# A fitted model's guesses for known or invented materials

According to ML-r²SCAN with HSE06 band edges, Ge_As in HSnO(AsO4) (space group C2/c, no. 15) (remark: further charges may be stable) has an acceptor ionization energy (0/-) of 1.66 eV.

According to ML-DFT-HSE06, V_Gd in KGd2CuS4 (space group Cmcm, no. 63) (remark: further charges may be stable) has an acceptor ionization energy (0/-) of 0.35 eV.

At the ML-r²SCAN+rVV10 with HSE06 band edges level, N on Ra's site in LiRa2AlS4 (space group P21/m) (remark: further charges may be stable) shows an acceptor ionization energy (0/-) of 1.35 eV.

According to ML-DD-RSH-CAM, V_S in ordered ZnTe0.5S0.5 (space group Cm, no. 8) (remark: further charges may be stable) has an acceptor ionization energy (0/-) of 1.91 eV.

At the ML-DFT-HSE06 level, F on S's site in Cu2InGaS4 (space group I-42m) (remark: further charges may be stable) shows an acceptor ionization energy (0/-) of 1.25 eV.

At the ML-r²SCAN with HSE06 band edges level, Li_Sn in Sn2O(CN2) (space group Pccn, no. 56) (remark: further charges may be stable) shows an acceptor ionization energy (0/-) of 0.08 eV.

At the ML-r²SCAN+rVV10 with HSE06 band edges level, O_P in CdSnSbP (space group Cc, no. 9) (remark: further charges may be stable) shows an acceptor ionization energy (0/-) of 0.30 eV.

According to ML-DD-RSH-CAM, O vacancy in CaZn(CO3)2 (space group R-3) (remark: further charges may be stable) has an acceptor ionization energy (0/-) of 7.25 eV.

At the ML-r²SCAN+rVV10 with HSE06 band edges level, N_S in LiCuSiS3 (space group Cc, no. 9) (remark: further charges may be stable) shows an acceptor ionization energy (0/-) of 0.76 eV.

At the ML-DFT-HSE06 level, V_Mg in Ba4MgSi2N6 (space group Fddd, no. 70) (remark: further charges may be stable) shows an acceptor ionization energy (0/-) of 0.74 eV.

According to ML-DFT-HSE06, Bi on As's site in Bi5As11O23 (space group P1) (remark: further charges may be stable) has an acceptor ionization energy (0/-) of 2.55 eV.

At the ML-DFT-HSE06 level, Mo_Hf in HfO2 (space group P2_1/c, no. 14) (remark: further charges may be stable) shows an acceptor ionization energy (0/-) of 3.89 eV.

At the ML-r²SCAN with HSE06 band edges level, Li_Zn in Zn2AlO2N (space group Cmc2_1, no. 36) (remark: further charges may be stable) shows an acceptor ionization energy (0/-) of 1.67 eV.

According to ML-DD-RSH-CAM, V_Cl in RbSnBrCl2 (space group Pnma, no. 62) (remark: further charges may be stable) has an acceptor ionization energy (0/-) of 2.97 eV.

According to ML-r²SCAN with HSE06 band edges, Hf_Pr in Ag2PrGaO4 (space group P-3m1, no. 164) (remark: further charges may be stable; 4f levels left out) has an acceptor ionization energy (0/-) of 2.58 eV.

According to ML-DD-RSH-CAM, Al_Ge in GeSe2 (space group I-42d, no. 122) (remark: further charges may be stable) has an acceptor ionization energy (0/-) of 0.48 eV.

According to ML-DFT-HSE06, Li_Cd in MgCdGe2As4 (space group I-4, no. 82) (remark: further charges may be stable) has an acceptor ionization energy (0/-) of 0.01 eV.

At the ML-r²SCAN with HSE06 band edges level, C_O in Au2(Se2O5)(SeO3)2 (space group C2/c, no. 15) (remark: further charges may be stable) shows an acceptor ionization energy (0/-) of 2.39 eV.

According to ML-r²SCAN with HSE06 band edges, V_Cs in Cs2SnAs2Se9 (space group P2_1, no. 4) (remark: further charges may be stable) has an acceptor ionization energy (0/-) of 0.44 eV.

At the ML-r²SCAN with HSE06 band edges level, Al_Sn in β-NaFeO2-type MgSnN2 (remark: further charges may be stable) shows an acceptor ionization energy (0/-) of 0.63 eV.

According to ML-r²SCAN+rVV10 with HSE06 band edges, Mg_Tm in Na3Tm2InSe6 (space group C2/m, no. 12) (remark: further charges may be stable; 4f levels left out) has an acceptor ionization energy (0/-) of 0.31 eV.

According to ML-DFT-HSE06, Li_Hg in HgCd2Te3 (space group Cmc2_1, no. 36) (remark: further charges may be stable) has an acceptor ionization energy (0/-) of 0.03 eV.

According to ML-DFT-HSE06, Pb on Bi's site in Ba2Bi2O5 (space group P21/c) (remark: further charges may be stable) has an acceptor ionization energy (0/-) of 0.74 eV.

At the ML-DD-RSH-CAM level, Al_Zr in ZnZrO3 (space group P6_3/m, no. 176) (remark: further charges may be stable) shows an acceptor ionization energy (0/-) of 2.33 eV.

At the ML-DFT-HSE06 level, V_Ga in Ga(SH)S (space group Pna2_1, no. 33) (remark: further charges may be stable) shows an acceptor ionization energy (0/-) of 1.49 eV.

At the ML-DFT-HSE06 level, S on Tl's site in Pu2Tl4Se3S3 (space group P3c1) (remark: further charges may be stable) shows an acceptor ionization energy (0/-) of 0.31 eV.

At the ML-DFT-HSE06 level, a magnesium-for-samarium substitution in BaSm2PtO5 (space group #127) (remark: further charges may be stable; 4f levels left out) shows an acceptor ionization energy (0/-) of 0.41 eV.

At the ML-DFT-HSE06 level, Zr_i in Sr6ZrO8 (space group Fm-3m, no. 225) (remark: further charges may be stable) shows an acceptor ionization energy (0/-) of 5.10 eV.

According to ML-DFT-HSE06, interstitial N in SbB2O4N (space group P32) (remark: further charges may be stable) has an acceptor ionization energy (0/-) of 2.45 eV.

At the ML-DD-RSH-CAM level, Cd on Te's site in RaCd4Te5 (space group R3m) (remark: further charges may be stable) shows an acceptor ionization energy (0/-) of 1.80 eV.

According to ML-r²SCAN with HSE06 band edges, Al_Se in ZnMnSe2 (space group I-42d, no. 122) (remark: further charges may be stable) has an acceptor ionization energy (0/-) of 1.92 eV.

At the ML-DD-RSH-CAM level, Se vacancy in InSbSe (space group Pm) (remark: further charges may be stable) shows an acceptor ionization energy (0/-) of 1.48 eV.